Estimates for ideal, clean interfaces

At the surrogate r2SCAN+rVV10 level, ScN(100) [Fm-3m] on a RbBr(100) [Fm-3m] substrate shows a work of separation per unit area of 0.28 J/m^2.
At the surrogate r2SCAN+rVV10 level, Nb$_{5}$B$_{6}$(010) [Cmmm] on a CaF$_{2}$(110) [Fm-3m] substrate (remark: this method failed a lab check: work of separation) shows a work of separation per unit area of 0.96 J/m^2.
At the surrogate r2SCAN+rVV10 level, Co(10-10) [P6$_{3}$/mmc] on a Ru$_{7}$B$_{3}$(10-10) [P6$_{3}$mc] substrate shows a work of separation per unit area of 4.65 J/m^2.
At the surrogate r2SCAN+rVV10 level, I4/mcm W2B(101) on Fm-3m Yb(100) shows a work of separation per unit area of 2.88 J/m^2.
According to surrogate r2SCAN+rVV10, Ti$_{2}$GaN(0001) [P6$_{3}$/mmc] on a ThIr$_{5}$(0001) [P6/mmm] substrate has a work of separation per unit area of 6.67 J/m^2.
According to surrogate r2SCAN+rVV10, Cr(100) [Im-3m] on a KBr(100) [Fm-3m] substrate (remark: this method failed a lab check: work of separation) has a work of separation per unit area of 0.34 J/m^2.
According to surrogate r2SCAN+rVV10, Pm-3n V3Ge(111) on P63/mmc Ta2GaC(0001) has a work of separation per unit area of 4.5 J/m^2.
According to surrogate r2SCAN+rVV10, Ni$_{3}$Si(111) [Pm-3m] on an InF$_{3}$(0001) [R-3c] substrate (remark: this method failed a lab check: work of separation) has a work of separation per unit area of 0.9 J/m^2.
According to surrogate r2SCAN+rVV10, B$_{6}$As(0001) [R-3m] on a 6H SiC(0001)A substrate has a work of separation per unit area of 3.91 J/m^2.
At the surrogate r2SCAN+rVV10 level, Ti$_{3}$AlN(100) [Pm-3m] on a NdGa$_{2}$(10-12) [P6/mmm] substrate shows a work of separation per unit area of 2.67 J/m^2.
At the surrogate r2SCAN+rVV10 level, Ni$_{2}$In$_{3}$(01-11) [P-3m1] on a Cu(100) [Fm-3m] substrate shows a work of separation per unit area of 2.29 J/m^2.
According to surrogate r2SCAN+rVV10, LaScO$_{3}$(001) [Pnma] on a LaCuOS(102) [P4/nmm] substrate has a work of separation per unit area of 1.02 J/m^2.
At the surrogate r2SCAN+rVV10 level, Cr(110) [Im-3m] on an Al(110) [Fm-3m] substrate shows a work of separation per unit area of 3.45 J/m^2.
At the surrogate r2SCAN+rVV10 level, LaRh(001) [Cmcm] on an YGe$_{3}$(010) [Cmcm] substrate shows a work of separation per unit area of 2.87 J/m^2.
At the surrogate r2SCAN+rVV10 level, WTe$_{2}$(001) [Pmn2$_{1}$] on a Nb$_{2}$O$_{5}$(001) [C2/c] substrate (remark: this method failed a lab check: work of separation) shows a work of separation per unit area of 0.26 J/m^2.
According to surrogate r2SCAN+rVV10, HfSi(111) with a Ni(111) overlayer (remark: this method has passed no lab check, and failed one on pairs that react) has an interface separation energy of 3.91 J/m^2.